Surrogate-model predictions

bixbyite In2O3, La_In-Se_O complex / ML-HSE06 (remark: shallow levels aren't counted) / thermodynamic +2/0 level above the valence band 1.45 eV
wurtzite AlN, Mn at a site normally held by Al paired with Sc occupying one Al site at nearest-neighbour distance / surrogate HSE06 / binding energy (positive if they attract) (Mn_Al(+2) + Sc_Al(0) → Mn_Al–Sc_Al(+2)) 0.04 eV
SiC (P63mc), Co migration by the interstitial mechanism, 4H, charge 0 / ML-estimated HSE06 / migration energy 1.41 eV
monoclinic ZrO2, Hf on the Zr site beside Cl in place of one O atom / ML-estimated HSE06 / binding energy for Cl_O(-1) + Hf_Zr(0) → Cl_O–Hf_Zr(-1) 0.16 eV